Surrogate-model predictions

{"formula": "Pm-3m TmMg(110) on Fm-3m Co2MnGa(100)", "xc": "ML-r2SCAN+rVV10", "work of separation [J/m²]": 3.7}
{"formula": "W(110) on top of MoO2(100) (tugarinovite structure)", "xc": "ML-r2SCAN+rVV10", "remark": "this method has passed no lab check, and failed one on pairs that react", "work of separation [J/m²]": 2.8}
{"formula": "Fm-3m ScB12(111) on Pm-3m PdCu3(111)", "xc": "ML-r2SCAN+rVV10", "work of separation [J/m²]": 4.2}
{"formula": "cubic ZnSe(100) with a cubic Ir(111) overlayer", "xc": "ML-r2SCAN+rVV10", "remark": "this method failed a lab check: work of separation", "work of separation [J/m²]": 2.1}